Output of a DFT surrogate:

ML-r²SCAN run on Wadsley–Roth Nb9O21(PO4) in I-4 finished: mean electron mass = 1.30 electron masses
ML-r²SCAN+rVV10 with HSE06 band edges run on Fd-3m Ca2Ta2O7(100) on I4/mmm Ba2SnO4(001) finished: valence offset (film less substrate) = 0.95 eV
ML-r²SCAN run on LiAg3S2 in Ibam finished: hole mass = 0.71 m_e
ML-HSE06 run on strontium gallium tantalum oxide (Sr2GaTaO6) in P21/c, (010) face, from the bulk band edges finished: ionization potential = 7.81 eV
ML-r²SCAN with HSE06 band edges run on Cs2Na2B10O17 in C2/c, Be on Cs's site (remark: further charges may be stable) finished: transition level above valence band (0/-1) = 5.55 eV
ML-r²SCAN+rVV10 with HSE06 band edges run on In4As3P in P-43m, Ti-on-In substitution (Ti_In), under the most favorable growth conditions for the defect (remark: further charges may be stable) finished: formation energy with Fermi level in mid gap = 1.65 eV
ML-r²SCAN run on cesium niobium chloride (CsNb4Cl11) in Pmma finished: hole mass = 3.3 m_e
ML-r²SCAN run on sodium calcium cobalt oxide (NaCa3CoO6) in C2, (001) face finished: ionization potential = 3.57 eV
ML-r²SCAN+D4 run on erbium sulfide (ErS2) in P21/c, temperature: 300 finished: mean lattice thermal conductivity with one isotope of each element at 300 K by the Boltzmann equation in r2SCAN = 2.75 W/(m K)
ML-r²SCAN+rVV10 run on melt-quenched amorphous P2O5–Ta2O5 (94 mol% P2O5, 6 mol% Ta2O5) (remark: a learned potential made the glass) finished: Young's modulus = 58 GPa
ML-r²SCAN run on scandium chromium germanide (Sc2Cr3Ge4) in P21/c, (010) face finished: adsorption energy of H by r2SCAN = -0.55 eV
ML-HSE06 run on bismuth niobium oxide (BiNbO4) in P21 finished: electronic permittivity = 5.32
ML-r²SCAN run on crystalline NbZrN2 on amorphous HfSiO4 (remark: a learned potential made the glass) finished: unrelaxed work of separation = 1.03 J/m²
ML-r²SCAN run on magnesium niobium nitride (Mg2NbN3) in Imm2, (110) face finished: ionization potential = 4.64 eV
ML-r²SCAN with HSE06 band edges run on chalcopyrite MgGeAs2, antisite As on the Ge sublattice (As_Ge) (remark: further charges may be stable) finished: transition level above valence band (0/-1) = 1.35 eV
ML-r²SCAN run on Co5O7(OH) in P63mc finished: hole mass = 7.5 m_e
ML-r²SCAN run on NaAl2SbO6(011) surface in P21/c finished: ionization potential = 6.25 eV
ML-r²SCAN+rVV10 run on melt-quenched amorphous La2O3–HfO2–Bi2O3 (35.5 mol% La2O3, 55.1 mol% HfO2, 9.4 mol% Bi2O3) (remark: a learned potential made the glass) finished: Young's modulus = 90 GPa
ML-r²SCAN with HSE06 band edges run on V2Te2O9 in P21/c, Ag-on-vanadium substitution (Ag_V), under the most favorable growth conditions for the defect (remark: further charges may be stable) finished: formation energy with Fermi level in mid gap = 3.23 eV
ML-r²SCAN run on tantalum sulfide (Ta6S) in C2/c, (22-1) face finished: adsorption energy of H by r2SCAN = -1.25 eV
ML-r²SCAN+rVV10 run on melt-quenched amorphous Ga6Se87S7 (at.%) (remark: a learned potential made the glass) finished: Young's modulus = 12.9 GPa
ML-r²SCAN run on ZnTi(BO3)2(21-34) surface in R-3, from the bulk band edges finished: ionization potential = 8.01 eV
ML-r²SCAN+rVV10 run on Pm-3m PdCu3(110) on Pn-3m Cu2O(111) (remark: this method failed a lab check) finished: work of separation = 2.30 J/m²
ML-r²SCAN+rVV10 with HSE06 band edges run on NdTe(100) (Fm-3m)/PtS2(0001) (P-3m1) Schottky contact (remark: this method failed a lab check; 4f levels left out) finished: electron barrier = 0.51 eV
ML-DD-RSH-CAM run on CaSeO4 in Ima2, Al-on-Se substitution (Al_Se) (remark: further charges may be stable) finished: transition level above valence band (0/-1) = 3.73 eV
ML-r²SCAN+rVV10 with HSE06 band edges run on Ni2Si(100) (Pnma)/CaS(100) (Fm-3m) Schottky contact (remark: this method failed a lab check) finished: electron barrier = 1.15 eV
ML-r²SCANh run on Hf2ON2 in C2/m finished: estimated band gap = 3.05 eV
ML-r²SCAN with HSE06 band edges run on Pb3GeO5 in P21, N-on-O substitution (N_O) (remark: further charges may be stable) finished: transition level above valence band (0/-1) = 0.97 eV
ML-r²SCAN run on niobium copper nitride (Nb2CuN) in P-3m1 finished: energy of formation = -0.59 eV per atom
ML-r²SCAN run on Al-Sn-Ir-Pt compound Al6Sn2IrPt24 in Pc finished: plasma frequency = 2.68 eV
ML-HSE06 with spin–orbit coupling run on AlSb/InP on In0.3125Al0.6875As(001) (remark: this method failed a lab check) finished: hole barrier from the first layer into the second = 0.95 eV
ML-r²SCAN+rVV10 run on actinium scandium indium selenide (Ac3Sc3In4Se12) in C2/m finished: energy of formation = -1.61 eV per atom